Machine-learning estimates, not calculations

| crystal | functional | remark | interfacial work of separation [J/m^2] |
|---|---|---|---|
| B2 TbMg(100) deposited on hexagonal Ta2AlC(0001) | ML-r²SCAN+rVV10 | - | 3.31 |
| hexagonal Ru7B3(10-10) deposited on α-Ga(001) | ML-r²SCAN+rVV10 | - | 3.6 |
| Cmcm Fe3Al2Si4(021) on R-3m CuRhO2(10-14) | ML-r²SCAN+rVV10 | this method failed a lab check: work of separation | 3.09 |
| trigonal SnSe2(0001) deposited on cubic AlP(100) | ML-r²SCAN+rVV10 | - | 0.4 |
| orthorhombic RuP2(101) deposited on tetragonal InGaAs2(001) [zincblende (100)] | ML-r²SCAN+rVV10 | - | 1.64 |
| half-Heusler TaRuSb(100) deposited on orthorhombic Ba2PdF6(100) | ML-r²SCAN+rVV10 | - | 1.72 |
| D03 Fe3Al(110) deposited on tetragonal Sn(101) | ML-r²SCAN+rVV10 | - | 2.48 |
| cubic SrPd2(111) deposited on CaCu5-type ThIr5(0001) | ML-r²SCAN+rVV10 | - | 3.52 |
| Pm-3m ZrRh3(100) on P63/mmc RhTe(10-11) | ML-r²SCAN+rVV10 | - | 3.08 |
| hexagonal YB2(10-11) deposited on cubic Laves phase NdPt2(111) | ML-r²SCAN+rVV10 | - | 3.07 |
| cubic ZrRu(100) deposited on tetragonal TiSb2(112) | ML-r²SCAN+rVV10 | - | 3.49 |
| hexagonal SrPd5(11-21) deposited on α-W(110) | ML-r²SCAN+rVV10 | - | 4.02 |
| cubic YB12(110) deposited on rhombohedral LaAlO3(10-14) | ML-r²SCAN+rVV10 | this method failed a lab check: work of separation | 2.42 |
| interface between Ca(001) and W2C(111) | ML-r²SCAN+rVV10 | this method has passed no lab check, and failed one on pairs that react | 2.4 |
| hexagonal Be(10-11) deposited on cubic V3Si(100) | ML-r²SCAN+rVV10 | - | 3.49 |
| I41/amd Sn(100) on Pnma HfSi(110) | ML-r²SCAN+rVV10 | - | 1.66 |